| crystal | symmetry | case | functional | remark | (0/+1) thermodynamic transition level above the valence band edge [eV] |
|---|---|---|---|---|---|
| BaB₄S₇ | Pmn2₁ | sulfur self-interstitial (Sᵢ) | ML-r2SCAN with HSE06 band edges | further charges may be stable | 0.92 |